# A fitted model's guesses (not simulated directly)

* PdSn/SiGe(110) Schottky contact: ML-r²SCAN with HSE06 band edges (remark: this method failed a lab check) electron barrier 0.78 eV
* Cr3Ge/GaAs(100) Schottky contact: ML-r²SCAN with HSE06 band edges (remark: this method failed a lab check) electron barrier 0.70 eV
* Ni3Sn4/ZnTe(001) Schottky contact: ML-r²SCAN with HSE06 band edges (remark: this method failed a lab check) electron barrier 1.24 eV
* VSi2/ZnO(0001) Schottky contact: ML-r²SCAN with HSE06 band edges (remark: this method failed a lab check) electron barrier -0.68 eV
* GdB6/Si(100) Schottky contact, with interfacial Y: ML-r²SCAN with HSE06 band edges (remark: this method failed a lab check; 4f levels left out) electron barrier 0.23 eV
* LaH2/GaN(10-10) Schottky contact: ML-r²SCAN with HSE06 band edges (remark: this method failed a lab check) electron barrier 0.82 eV
* YB12/3C-SiC(100) Schottky contact: ML-r²SCAN with HSE06 band edges (remark: this method failed a lab check) electron barrier 0.48 eV
* La3Se4 on Si(001), with segregated In: ML-r²SCAN with HSE06 band edges (remark: this method failed a lab check) electron barrier 0.24 eV
* NiAl/Ge(100) Schottky contact: ML-r²SCAN with HSE06 band edges (remark: this method failed a lab check) electron barrier 0.52 eV
* AuAl2/4H-SiC(000-1) Schottky contact: ML-r²SCAN with HSE06 band edges (remark: this method failed a lab check) electron barrier 2.24 eV
* VNi2Ga/InAlAs2(001) Schottky contact: ML-r²SCAN with HSE06 band edges (remark: this method failed a lab check) electron barrier 0.42 eV
* CaGe/H-terminated diamond(100) Schottky contact: ML-r²SCAN with HSE06 band edges (remark: this method failed a lab check) electron barrier 3.39 eV